These calculated values have been blurred a little, so none is exact

approximate r2SCAN gives diffusing P interstitials carrying total charge +3 in 3C-SiC (remark: In r2SCAN a form with the displaced host atom further from the guest, or the host further rearranged, lies up to 0.5 eV below the lowest compact form) a migration barrier (in all three dimensions) of 1.56 eV.
approximate HSE06 gives C on O's site next to Lu on Hf's site in monoclinic HfO2 [P21/c] a 0/-3 charge-state transition energy above the VBM of 3.28 eV.
approximate HSE06 predicts that the first-neighbour pair formed by the Ga_Al substitutional defect and substitutional Ca on the Al site in wurtzite AlN has a defect-pair binding energy for Ca_Al(+1) + Ga_Al(0) → Ca_Al–Ga_Al(+1) of 0.37 eV.
approximate HSE06 gives Hf substituting for Al next to a Zr atom occupying an Al site in α-Al2O3 [R-3c] (remark: some electrons of Hf_Al–Zr_Al(-3) may be the host's own; some electrons of Hf_Al(-2) may be the host's own) a charge-conserving binding energy for Hf_Al(-2) + Zr_Al(-1) → Hf_Al–Zr_Al(-3) of 2.33 eV.
approximate HSE06 predicts that Sr substituting for Hf paired with W at a site normally held by Hf at nearest-neighbour distance in HfZrO4 [Pc] (an ordered alloy) has a binding energy (positive if they attract) (Sr_Hf(-2) + W_Hf(+1) → Sr_Hf–W_Hf(-1)) of 0.62 eV.